Values estimated by a neural network for materials that may not exist (not calculations):

crystal, symmetry, method, plasma frequency [eV]
Sr2SiAg3Sn4, P-4m2, ML-r2SCAN, 4.15
Ga2Ni3Zn, P-6m2, ML-r2SCAN, 5.72
Ir8BBr2, C2/m, ML-r2SCAN, 2.86
Al4Au12Fe3Ga36Zn9, P-1, ML-r2SCAN, 3.24
Ba4In3Mn14Pt21Ti7, Cmmm, ML-r2SCAN, 2.15
CdTi6N4, I4/mmm, ML-r²SCAN+rVV10, 3.05
Ga2In3V2, C2/m, ML-r2SCAN, 2.30
Sr2Ir2Ge, Immm, ML-r2SCAN, 4.18
AgAlGa3Mg, Pm, ML-r2SCAN, 7.10
Zr12As13, R-3m, ML-r²SCAN+rVV10, 3.25
Cu4La2Zn5, P-42m, ML-r2SCAN, 3.86
Ga4In3MgSr2, P-4m2, ML-r2SCAN, 4.07